Estimates for ideal, clean interfaces

Task: estimate the ML-r2SCAN+rVV10 result for a NiSb (10-11)/CdSnAs₂ (100) junction (remark: this method failed a lab check: work of separation).
Answer: work of separation 1.36 J/m²

Task: estimate the ML-r2SCAN+rVV10 result for P4/mmm BaNb7O9(001) on Pm-3m MgAu(100).
Answer: work of separation 1.35 J/m²

Q: What does ML-r2SCAN+rVV10 give for a rhombohedral InSe (0001)/LaOF (101) junction?
A: The work of separation is 0.38 J/m².

Q: What does ML-r2SCAN+rVV10 give for a NbSb₂ (001)/Pt₂Ge (10-10) junction?
A: The work of separation is 3.09 J/m².

Q: What does ML-r2SCAN+rVV10 give for a monoclinic ZrO₂ (11-1)/BaSe (100) junction?
A: The work of separation is 0.57 J/m².

Task: estimate the ML-r2SCAN+rVV10 result for Im-3m W(110) on Fm-3m Ir2P(111).
Answer: work of separation 4.6 J/m²

Q: What does ML-r2SCAN+rVV10 give for a ScAs (100)/TiH₂ (101) junction?
A: The work of separation is 1.36 J/m².

Task: estimate the ML-r2SCAN+rVV10 result for Ca(001) on LaGaO3(120) (orthorhombic perovskite structure) (remark: this method failed a lab check: a work of adhesion's change between two substrates).
Answer: work of separation 1.79 J/m²

Task: estimate the ML-r2SCAN+rVV10 result for Fm-3m ThN(100) on Fm-3m LiF(100) (remark: this method failed a lab check: work of separation).
Answer: work of separation 0.73 J/m²

Task: estimate the ML-r2SCAN+rVV10 result for I41md NbP(001) on Fm-3m K2PtCl6(100) (remark: this method failed a lab check: work of separation).
Answer: work of separation 1.91 J/m²

Task: estimate the ML-r2SCAN+rVV10 result for a CaAl₄O₇ (110)/LuVO₄ (110) junction.
Answer: work of separation 2.02 J/m²

Q: What does ML-r2SCAN+rVV10 give for P63/mmc Ti2GaC(0001) on I41/amd SrCu2O2(100) (remark: this method failed a lab check: work of separation)?
A: The work of separation is 2.75 J/m².

Task: estimate the ML-r2SCAN+rVV10 result for a B₁₃C₂ (01-12)/SnO (001) junction (remark: this method failed a lab check: work of separation).
Answer: work of separation 2.2 J/m²

Q: What does ML-r2SCAN+rVV10 give for a TaMoN (001)/ScPdSb (100) junction (remark: this method failed a lab check: work of separation)?
A: The work of separation is 1.45 J/m².

Task: estimate the ML-r2SCAN+rVV10 result for a PaAs (100)/SrZn₂As₂ (10-11) junction (remark: this method failed a lab check: work of separation).
Answer: work of separation 1.22 J/m²

Q: What does ML-r2SCAN+rVV10 give for an YH₂ (110)/VRh₃ (110) junction?
A: The work of separation is 3.63 J/m².